Estimated by a model fitted to DFT

formula  case  functional  remark  result
c-In2O3  complex of substitutional iodine on the oxygen sublattice and a chromium interstitial  surrogate HSE06  shallow levels aren't counted  +2/+1 ionization level above the VBM 2.05 eV
diamond cubic Si  Fe_i-O_i complex  ML-estimated HSE06  shallow levels aren't counted  location of ε(+1/0) above the valence band edge 0.75 eV
zinc-blende GaAs  Si on Ga's site next to interstitial Cl  surrogate HSE06  shallow levels aren't counted  transition level above valence band (+2/0) 0.37 eV
ceria (CeO2)  O vacancy next to a Ni_i interstitial  ML-predicted HSE06  shallow levels aren't counted  ε(+2/+1) above the valence band maximum 2.81 eV